Neural-network predictions for materials that may not exist (not first-principles results).

When the hexagonal Hf₂S(101̄0)/hexagonal Ti(0001) interface is calculated with ML-r²SCAN+rVV10 (remark: this method failed a lab check), the interfacial work of separation is 3.51 J/m2.

We ran ML-HSE06 hybrid DFT on Li₂SnCdO₄Br₂ [P1̄, no. 2] and found that its estimated VBM–CBM gap is 3.05 eV.

We ran ML-r²SCAN+rVV10 on amorphous Si64Te36 oxide (remark: a learned potential made the glass) and found that its Young modulus is 55 GPa.

We ran an ML model of a learned potential on amorphous Si21Se67Ge12 and found that its mass density is 3.30 g/cm3.

We ran ML-r²SCAN+rVV10 on an Ir(001) coating on N-ended δ-MoN-structured MoN(112̄0) (remark: this method failed a lab check) and found that its interfacial work of separation is 3.11 J/m2.

We ran an ML model of the study of a defect (r²SCAN, against HSE06's band edges, with one trapped carrier's self-interaction removed) on interstitial Be (Beᵢ) in cadmium pyrotantalate [Fd3̄m, no. 227] (remark: further charges may be stable) and found that its defect formation energy for a midgap Fermi level, minimized over the allowed atomic chemical potentials is -1.33 eV.

When monoclinic ScNbO₄(110) deposited on cubic Si(111) is calculated with ML-r²SCAN+rVV10 with HSE06 band edges, the valence band offset (ScNbO₄ relative to Si) is -3.99 eV.

We ran ML-r2SCAN meta-GGA on a neutral Ge monovacancy (V_Ge) in Sr₂GeAs₂ [P2₁/c, no. 14] (Ge-rich) and found that its defect formation energy is 1.88 eV.

When Al5P3Te3 [Pmm2] is calculated with ML-r2SCAN meta-GGA, the static dielectric constant ε_0 is 10.2.

When La₂Nb₃InNi₂S₅O₈ [C2/c, no. 15] is calculated with ML-r²SCANh, the ε_∞ is 6.10.

We ran ML-r²SCAN+rVV10 on olivine-type LiScSiO₄ and found that its formation enthalpy is -3.27 eV atom⁻¹.

We ran ML-r2SCAN meta-GGA on RbLi₂SbO₄ [I4̄2m, no. 121] and found that its electron band mass is 0.51 m₀.